Machine-learning estimates, not calculations

Within estimated r²SCAN, Mg diffusing interstitially in 4H-silicon carbide (q=+2) is found to have a migration barrier of 2.39 eV.
Within estimated HSE06, Sb migration by the vacancy mechanism in SnO2 (P42/mnm) (rutile, on Sn's site, paired with a vacancy of Sn, charge -3) is found to have a migration barrier of 3.18 eV.
Within estimated r²SCAN, W migration by the interstitial mechanism in Ga2O3 (C2/m) (β-phase, charge +4) is found to have a migration barrier of 1.49 eV.
Fe diffusing interstitially in bixbyite scandium oxide (q=+1) was studied in surrogate HSE06, where its migration barrier equals 0.99 eV.